Crystal & Space group & System & Theory & Remark & Result \\
\hline
triclinic Al5 Ge1 Sb3 Te1 & #1 & - & ML-r2SCAN+rVV10 & - & mean κ$_{lat}$ at room temperature with no phonon–isotope scattering (r2SCAN phonon BTE) 25 W m⁻¹ K⁻¹ \\
Li3In2SnCl9 & Cm & - & ML-r2SCAN+rVV10 & - & estimated band gap E$_{g}$ 3.0 eV \\
CaTiO3/PbTiO3 on SrTiO3(001) & - & - & an ML model of a dielectric-dependent hybrid with spin–orbit coupling & this method failed a lab check & barrier height for holes going from the first layer to the second layer -1.2 eV \\
NbN (100) contact to WS$_{2}$ monolayer & - & - & ML-r2SCAN+rVV10 & - & work of separation without relaxation 1.0 J m⁻² \\
orthorhombic Se1 Te1 Th1 & #62 & - & ML-r2SCAN+rVV10 & - & electron band mass 0.5 m_0 \\
LaFe3 & R-3m & - & ML-DFT-r2SCAN & - & B$_{0}$ 83 GPa \\
PtPb$_{4}$/SiGe (001) stack & - & - & ML-r2SCAN with HSE06 band edges & this method failed a lab check & n-type Schottky barrier height 0.8 eV \\
triclinic Al7 In1 Tc1 Zr8(1$\bar{1}$0) surface & #1 & - & ML-DFT-r2SCAN & - & γ$_{surf}$ 1.8 J m⁻² \\
Rb18Ge5O4 & I-42m & - & ML-DFT-r2SCAN & without LO-TO splitting & maximum zone-center phonon frequency (no LO-TO splitting) 438 1/cm \\
orthorhombic Cs2 Li1 Sb1 & #63 & native Cs interstitial ($\mathrm{Cs_{i}}$) & ML-r2SCAN+rVV10 with HSE06 band edges & further charges may be stable & (1+/0) charge transition level above the VBM 1.5 eV \\
triclinic Ag1 Br3 I2 Na1 Ru1 & #2 & - & ML-DFT-HSE06 & - & estimated band gap E$_{g}$ 1.2 eV \\
Pb (001) in contact with Sr-terminated orthorhombic perovskite-type SrHfO$_{3}$ (101) & - & - & ML-r2SCAN+rVV10 with HSE06 band edges & - & n-type Schottky barrier height 2.8 eV \\
Pnma Ni2Si(001) on P63/mmc CuScO2(10-10) & - & - & ML-r2SCAN+rVV10 with HSE06 band edges & this method failed a lab check & n-type Schottky barrier height 1.8 eV \\
film of orthorhombic BiVO$_{4}$ (010) on α-Mg$_{3}$Sb$_{2}$ (0001) & - & - & ML-r2SCAN+rVV10 with HSE06 band edges & - & barrier height for holes going from the film to the substrate -3.4 eV \\
β-(Al$_{x}$Ga$_{1-x}$)$_{2}$O$_{3}$ (x = 0.125)/β-Al$_{x}$In$_{1-x}$GaO$_{3}$ (x = 0.5) interface, strained to β-In$_{0.25}$Ga$_{1.75}$O$_{3}$ (001) & - & - & an ML model of a dielectric-dependent hybrid with spin–orbit coupling & this method failed a lab check & barrier height for electrons going from the first layer to the second layer -0.1 eV \\
orthorhombic Ag2 Br2 Se1 Zn1 & #36 & - & ML-r2SCAN+rVV10 & - & electron band mass 0.23 m_0 \\